| Compound | Functional | Remark | Average nearest-neighbor bond length [Å] |
|---|---|---|---|
| a-Ti3As18Te79 (at.%) | ML-r2SCAN+rVV10 | a learned potential made the glass | 2.746 |
| melt-quenched amorphous 60La2O3·32Al2O3·8In2O3 | ML-r2SCAN+rVV10 | a learned potential made the glass | 2.297 |
| a-Ag51Sb24Te14S11 (at.%) | ML-r2SCAN+rVV10 | a learned potential made the glass | 2.816 |
| a-(Lu2O3)0.274(BaO)0.42(HfO2)0.306 | ML-r2SCAN+rVV10 | a learned potential made the glass | 2.379 |
| a-Ga13Te5Se82 (at.%) | ML-r2SCAN+rVV10 | a learned potential made the glass | 2.412 |
| amorphous Mg78Ti15Y7 oxide | ML-r2SCAN+rVV10 | a learned potential made the glass | 2.051 |
| amorphous Ti95Al5 oxynitride with 20% N | ML-r2SCAN+rVV10 | a learned potential made the glass | 1.972 |
| amorphous Ta82Sc18 oxide | ML-r2SCAN+rVV10 | a learned potential made the glass | 1.993 |
| amorphous Si15Ge17Se68 | ML-r2SCAN+rVV10 | a learned potential made the glass | 2.340 |
| a-Ga11Ge24Sb40S25 (at.%) | ML-r2SCAN+rVV10 | a learned potential made the glass | 2.590 |
| amorphous Cu50Si41Ga9 oxide | ML-r2SCAN+rVV10 | a learned potential made the glass | 1.857 |
| a-(SiO2)0.63(Sc2O3)0.212(In2O3)0.158 | ML-r2SCAN+rVV10 | a learned potential made the glass | 1.942 |